trigonal Ba2CaTe3 (space group P-3m1) by ML-r2SCAN meta-GGA → effective mass of a hole (m*_h) 0.67 mₑ
cubic HoP(331) surface (space group Fm-3m) by ML-r²SCAN+rVV10 → electron work function 3.73 eV
trigonal Ga2SiN3 (space group P31m) by ML-r2SCAN meta-GGA → effective mass of a hole (m*_h) 1.05 mₑ
orthorhombic SnSbF5 (space group Pbcm), at 300 K by ML-r2SCAN meta-GGA → phonon thermal conductivity of the isotopically pure crystal 0.80 W/m-K
2L-FeSbTe3 by ML-r²SCAN+rVV10 (remark: this method failed a lab check) → separation work 0.339 J/m^2
tetragonal Co3CuAu4 (space group I4/m) by ML-HSE06 hybrid DFT → estimated bandgap 0.00 eV
amorphous Sn67As33 oxide by ML-r²SCAN with HSE06's shift (remark: a learned potential made the glass; this method failed a lab check) → estimated band gap energy by the Tauc method 2.64 eV
trigonal Ta2CTe2 (space group P-3m1), Te diffusion via vacancies, path: the easiest by ML-r²SCAN on a learned potential's paths → activation energy for migration 1.75 eV
amorphous Si–Ti–O–N (34.5 at.% Si, 1.8 at.% Ti, 45.9 at.% O and 17.8 at.% N) by ML-r2SCAN meta-GGA (remark: a learned potential made the glass) → energy of formation (E_form) -2.31 eV/atom
C2/m As2Te3(100) on Pnma YCuS2(101) by ML-r²SCAN+rVV10 with HSE06 band edges → hole barrier from As2Te3 into YCuS2 0.57 eV
amorphous Mg–Ti–O–N (44.7 at.% Mg, 6.7 at.% Ti, 29.6 at.% O and 19 at.% N) by ML-r²SCAN+rVV10 (remark: a learned potential made the glass) → formation energy relative to the pure elements -2.05 eV/atom
monoclinic As2S3O12 (space group P21/c), N dopant on a S site by ML-r²SCAN with HSE06 band edges (remark: further charges may be stable) → (+/0) level relative to the valence band maximum 1.33 eV